Q: What does ML-r2SCAN give for the Nb$_{6}$Tc$_{7}$Al(0001) surface (space group R$\bar{3}$)?
A: The surface energy σ is 2.9 J/m2.

Q: What does ML-r2SCAN+rVV10 give for the PdSb$_{6}$Sn$_{2}$(1 1 0) surface (space group Amm2)?
A: The surface energy σ is 0.6 J/m2.

Q: What does ML-r2SCAN give for the Sr$_{5}$MgAl$_{2}$(BO$_{3}$)$_{6}$(1 1 0) surface (space group P$\bar{1}$)?
A: The surface energy σ is 0.9 J/m2.

Q: What does ML-r2SCAN+rVV10 give for the SrTe$_{2}$(1 1 0) surface (space group Pa$\bar{3}$)?
A: The surface energy σ is 0.5 J/m2.

Q: What does ML-r2SCAN give for the Y$_{2}$ThIr$_{9}$(0001) surface (space group R$\bar{3}$m)?
A: The surface energy σ is 2.1 J/m2.

Task: estimate the ML-r2SCAN result for the Gd$_{4}$SiTe$_{3}$(01$\bar{1}$8) surface (space group R$\bar{3}$m).
Answer: surface energy σ 0.6 J/m2

Q: What does ML-r2SCAN give for the Ra$_{3}$In$_{2}$(SbO$_{4}$)$_{4}$(0 1 0) surface (space group P2$_{1}$/c)?
A: The surface energy σ is 1.1 J/m2.

Q: What does ML-r2SCAN give for the (11-20) surface of Ca5Dy3Ge6 (space group R3)?
A: The surface energy σ is 0.9 J/m2.

Q: What does ML-r2SCAN give for the Ni$_{7}$Pb(S$_{2}$)$_{8}$(1 1 2) surface (space group I4mm)?
A: The surface energy σ is 0.5 J/m2.

Q: What does ML-r2SCAN give for the C$_{12}$H$_{14}$N$_{2}$(0 0 1) surface (space group P2$_{1}$)?
A: The surface energy σ is 0.0 J/m2.

Q: What does ML-r2SCAN give for the Fe$_{11}$Hf$_{5}$O$_{24}$(1 0 0) surface (space group P1)?
A: The surface energy σ is 1.1 J/m2.

Task: estimate the ML-r2SCAN result for the CsMnP(11$\bar{2}$4) surface (space group P6$_{3}$/mmc).
Answer: surface energy σ 0.4 J/m2

Q: What does ML-r2SCAN give for the Ag$_{2}$RhV$_{2}$Se$_{6}$(0 1 0) surface (space group P$\bar{1}$)?
A: The surface energy σ is 0.3 J/m2.

Q: What does ML-r2SCAN+rVV10 give for the Mn$_{2}$Ga$_{6}$P(1 0 0) surface (space group P4/mmm)?
A: The surface energy σ is 1.0 J/m2.

Task: estimate the ML-r2SCAN+U result for the CuMoO$_{2}$(0001) surface (space group R$\bar{3}$m).
Answer: surface energy σ 1.3 J/m2

Task: estimate the ML-r2SCAN result for the YNb$_{2}$Al$_{4}$(1 1 2) surface (space group I4/mmm).
Answer: surface energy σ 1.8 J/m2

Task: estimate the ML-r2SCAN result for the (112) tetragonal Sr₃LaScN₄ surface (space group P4mm).
Answer: surface energy σ 0.8 J/m2

Q: What does ML-r2SCAN give for the CuGaSi$_{2}$As$_{4}$(1 0 2) surface (space group I$\bar{4}$2m)?
A: The surface energy σ is 0.8 J/m2.

Task: estimate the ML-r2SCAN result for the Sc$_{4}$AuIn$_{3}$(1 1 2) surface (space group P4/mmm).
Answer: surface energy σ 1.1 J/m2

Q: What does ML-r2SCAN give for the ThMoGa$_{5}$(1 1 2) surface (space group P4/mmm)?
A: The surface energy σ is 1.3 J/m2.

Task: estimate the ML-r2SCAN result for the CaMnGe(1 0 0) surface (space group Pnma).
Answer: surface energy σ 1.1 J/m2

Q: What does ML-r2SCAN give for the Y$_{4}$HfN$_{5}$(1 1 4) surface (space group I4/m)?
A: The surface energy σ is 1.3 J/m2.

Q: What does ML-PBEsol give for the (112) surface of Hf4ReZn3 (space group Pmmm)?
A: The surface energy σ is 2.1 J/m2.

Q: What does ML-r2SCAN give for the Ca$_{3}$Ag$_{2}$(0 1 1) surface (space group Immm)?
A: The surface energy σ is 0.6 J/m2.